Machine-learned estimates follow: all values approximate what the named method would give, and none is a calculation or measurement. Some random noise has been added.

For reference, the surrogate HSE06 interstitial detachment energy (cost of moving the added interstitial far from the cluster, all species neutral) for the TeV cluster in diamond cubic Si (Fd-3m) with O at an interstitial site attached is 2.82 eV.
For the segregation energy per atom (most stable interface position minus a position inside the semiconductor) of an interstitial F atom where ErBi meets Si(111) (remark: an idealized interface), surrogate r²SCAN yields -3.51 eV.
For Cu incorporated on the Mo sublattice next to interstitial Cr in 2H-MoS2, the pairing energy (isolated defects minus complex) for neutral defects at the surrogate HSE06 level of theory is 4.65 eV.
Next is a complex of a Sb monovacancy and Co at the Ga position in zinc-blende gallium(III) antimonide (F$\bar{4}$3m), where surrogate HSE06 puts the pair binding energy for neutral defects (positive if bound) at about 1.3 eV.
Going by surrogate r²SCAN, the segregation energy (energy change on moving the dopant from inside the semiconductor to its most stable interface site) for an interface between CoSi and SiGe(001) containing the B-on-Si substitution (remark: an idealized interface) should be -0.3 eV.
With the surrogate HSE06 functional, the E$_{bind}$ (neutral pair from neutral constituents, energy cost of separating the pair) for Nb on Ga's site next to interstitial Mo in CuAu-I ordered InGaAs2 (P-4m2, an ordered alloy) works out to 1.49 eV.
This section concerns interstitial Co at the SiGe(001) face beneath a layer of VGe<sub>2</sub> (remark: an idealized interface), whose segregation energy in surrogate r²SCAN is -2.42 eV.
At the surrogate HSE06 level, the pairing energy (positive means attraction) for neutral defects for the B_{Si}-Ruᵢ complex in elemental silicon-I is about 1.3 eV.
For As on a host lattice site in the interfacial region of Sb/Si(110) (remark: an idealized interface), the interface segregation energy (referenced to the dopant inside the semiconductor, negative if the best interface site attracts it) expected from surrogate r²SCAN is about -0.6 eV.
Within surrogate HSE06, the E$_{bind}$ for neutral defects (> 0 is attractive) for the O-Bi pair (O$_\text{i}$–Bi$_\text{Ga}$) in wurtzite GaN (No. 186) comes to 2.22 eV.
The surrogate HSE06 functional places the pairing energy (isolated defects minus complex) for neutral pair from neutral constituents for the Na_i–F_i center in sinoite (Si2N2O) at 4.5 eV.
As for the Sb_Si substitutional defect at the boundary between Si(111) and a film of RhSn (relaxed from COD 1538742) (remark: an idealized interface), the interface segregation energy (referenced to the dopant inside the semiconductor, negative if the best interface site attracts it) with surrogate r²SCAN comes out at -1.1 eV.
For TiAl(101) on TaB(111) with C at an areal density of 8.6 nm^-2 trapped beneath the film (remark: this method has passed no lab check, and failed one on pairs that react), the relaxed work of separation (impurity left on the energetically preferred surface) expected from surrogate r²SCAN+rVV10 is 3.8 J m⁻².
Surrogate r²SCAN+rVV10 puts the work of adhesion (energy per area to part the interface into relaxed surfaces, leaving the impurity where the energy is lower) for CuZn(110)/rock salt-type TaN(001) with a sheet density of 1.2e15 O atoms per cm² between film and substrate (remark: this method has passed no lab check, and failed one on pairs that react) at 1.2 J m⁻².
